Values estimated by a neural network for known or invented materials.

| Compound | Symmetry | System | Functional | Remark | E$_{form}$ (E$_{F}$ at midgap) [eV] |
|---|---|---|---|---|---|
| orthorhombic AgZnPS$_{4}$ | #33 | Al incorporated on the Zn sublattice, growth conditions giving the lowest defect formation energy | ML-r²SCAN with HSE06 band edges | further charges may be stable | 0.9 |